Surrogate-model predictions

When the Re_In substitutional defect adjacent to substitutional Zr on the Ga site in In0.5Ga0.5As, with In and Ga in alternate (001) planes (the real alloy is mostly random) is calculated with surrogate HSE06, the defect-pair binding energy for Re_In(+1) + Zr_Ga(+1) → Re_In–Zr_Ga(+2) is -0.11 eV.

When the Sb_Si-Li_i complex in 4H-SiC is calculated with ML-predicted HSE06 (remark: shallow levels aren't counted), the energy of the +2/0 transition below the conduction band bottom is 0.72 eV.

When Sc on the Mg site beside Re substituting for Mg in B1 MgO is calculated with ML-predicted HSE06, the binding energy when E_F lies at the valence band's top is -1.29 eV.

We ran estimated HSE06 on a nearest-neighbor pair of Ga at a Zr site and Be substituting for Zr in HfZrO4 in Pc (an ordered alloy) and found that its binding energy (positive if they attract) (between neutral defects) is 1.19 eV.

We ran ML-predicted HSE06 on the Ag_Ga-Sr_Ga pair in wurtzite GaN in P63mc (remark: shallow levels aren't counted) and found that its charge transition level (-1/-2) below the conduction band minimum is 1.78 eV.

We ran ML-estimated DFT-HSE06 on a vacancy of O next to interstitial vanadium (V, which isn't a vacancy) in α-quartz GeO2 in P3121 (remark: shallow levels aren't counted) and found that its (+/2+) CTL above the VBM is 3.01 eV.

We ran ML-HSE06 on W substituting for Hf next to a single Cu atom replacing Hf in polar orthorhombic HfO2 (remark: shallow levels aren't counted) and found that its thermodynamic charge transition level (-6/-7) from the valence band is 5.65 eV.

We ran ML-predicted HSE06 on Ta in place of one Zr atom beside Nb on the Zr site in monoclinic ZrO2 (remark: shallow levels aren't counted) and found that its ε(+2/+1) − E_V is 3.63 eV.